crystal	space group	system	method	remark	result
monoclinic Ba3Cl3Sb	Pm	-	ML-HSEsol	-	electronic permittivity 4.54
Ga0.6875Al0.3125As/Al0.5Ga0.5As0.75P0.25 on GaAs(001)	-	-	ML-HSE06 + spin-orbit coupling	this method failed a lab check	electron barrier from the first layer into the second -0.01 eV
monoclinic silicon disulfide	P2_1/c	B-on-Si substitution, in the growth environment that most promotes this defect	ML-r²SCAN+rVV10 with HSE06 band edges	further charges may be stable	formation energy with Fermi level in mid gap 0.61 eV
BiScO3/SrSnO3 on SrSnO3(001)	-	-	an ML model of a dielectric-dependent hybrid + spin-orbit coupling	this method failed a lab check	electron barrier from the first layer into the second -0.55 eV